Predictions of a model fitted to DFT for materials that may not exist

| Compound | Symmetry | Method | Result |
|---|---|---|---|
| LiYTi2O6 | Pmc21, No. 26 | ML-r2SCAN | max. shear d coefficient 51 pC/N |
| MgSc2Mn3 | P63/mmc | ML-r2SCAN | unscreened Drude plasma energy 2.00 eV |